Surrogate-model predictions

| Compound | Space group | Case | Method | Remark | Result |
|---|---|---|---|---|---|
| wurtzite ZnO | P6$_{3}$mc | ($\mathrm{Co_{i}}$–$\mathrm{Mn_{i}}$) defect complex | ML-estimated HSE06 | shallow levels aren't counted | transition level ε(+/2+) measured down from the CBM 0.82 eV |
| diamond cubic Si | - | ($\mathrm{Cl_{i}}$–$\mathrm{Cu_{i}}$) defect complex | ML-HSE06 | shallow levels aren't counted | transition level ε(0/+) measured from the VBM 0.7 eV |
| CaF2 | Fm-3m | C on F's site next to O on F's site | ML-HSE06 | - | E$_{b}$ (E$_{F}$ at midgap, isolated defects minus complex) 2.78 eV |
| C54 TiSi$_{2}$ | - | diffusion of Si-site Ru via Si vacancies | estimated r²SCAN | - | migration barrier 1.68 eV |